Rough figures, taken from calculations and perturbed at random.

System: a Σ9(114) grain boundary in Cu with substitutional S at the loose site; functional: approximate LDA (Quantum ESPRESSO, on a learned potential's structure); mean segregation energy ΔE_seg per point defect: about -0.19 eV.
The approximate r2SCAN value of the Em in the (0 0 1) plane for interstitial N (N_i) diffusion in WSe2 (No. 194, bulk 2H, 1- charge state) is about 2.59 eV.
The predicted CBM of MgS0.125Se0.875 relative to Hg0.6875Cd0.3125S for the HgxCd1−xS (x = 0.6875)/MgS1−xSex (x = 0.875) heterojunction grown on InP(001), using approximate HSE06 + spin-orbit coupling, is about 1.61 eV.
If approximate r2SCAN is used for AlN on (0001) GaN with O substitution for N at the interface (incorporated dose: 0.71x10^14 at/cm2), the resulting E_seg (relative to bulk GaN) is 0.3 eV.
With the approximate HSE06 functional, the energy with respect to the main interfacial site when replacing arsenic in the first atomic layer of In0.5Ga0.5As for interfacial Te occupying As or P lattice sites in the In0.5Ga0.5As/InP(001) heterostructure (incorporated dose: 1.43x10^14 at/cm2) works out to 0.01 eV.
According to approximate HSE06, the binding energy (positive if bound) for neutral defects for P_Si–Ge_Si in diamond cubic Si equals about 0.31 eV.
Checked the approximate HSE06 3D migration barrier for migration of the Zr_Ga–Va_Ga pair in GaN (No. 186, wurtzite, 2- charge state) and got about 2.72 eV.
As for BiOCl on TiNBr (remark: this method failed a lab check: barrier for holes), the VBM of TiNBr relative to BiOCl with approximate r2SCAN+rVV10 with HSE06 band edges comes out at about 1.63 eV.
According to approximate HSE06, the binding energy (positive if bound) for C_O• + Hf_Si× -> (C_O-Hf_Si)• for Hf_Si–C_O in α-quartz SiO2 (remark: C_O–Hf_Si(+1) may not be converged; the host may rearrange around C_O–Hf_Si(+1)) equals about 0.56 eV.
Turning to In_Zn–Ag_Zn in zincite (ZnO), the approximate PBE0 binding energy (positive if bound) for Ag_Zn× + In_Zn• -> (Ag_Zn-In_Zn)• amounts to 0.30 eV.
This section concerns Zr_La–N_O in hexagonal La2O3 (remark: the host may rearrange around N_O–Zr_La(+6); N_O–Zr_La(+6) may not be converged; the host may rearrange around N_O(+5); N_O(+5) may not be converged), whose binding energy (positive if bound) for N_O••••• + Zr_La• -> (N_O-Zr_La)•••••• in approximate r2SCAN is 0.08 eV.
In the approximate HSE06 + spin-orbit coupling description of the AlxGa1−xSb (x = 0.125)/In0.8125Al0.1875As0.75Sb0.25 heterojunction grown on GaSb(001), the CBM of In0.8125Al0.1875As0.75Sb0.25 relative to Al0.125Ga0.875Sb is about -0.83 eV.
In this work, the CBM of β-AlGaO3 relative to β-Al1.25In0.25Ga0.5O3 for β-Al1.25In0.25Ga0.5O3/β-AlGaO3 on β-Ga2O3(001) at the approximate dielectric-dependent hybrid + spin-orbit coupling level is 0.3 eV.
The approximate r2SCAN+rVV10 with HSE06 band edges number for the CBM of Te relative to AlAs of AlAs(100) with a Te(10-10) overlayer is -0.03 eV.
Applied to interstitial Br (Br_i) diffusion in YF3 (No. 62, orthorhombic, 1- charge state), approximate r2SCAN gives the three-dimensional diffusion barrier (upper limit) as 0.92 eV.
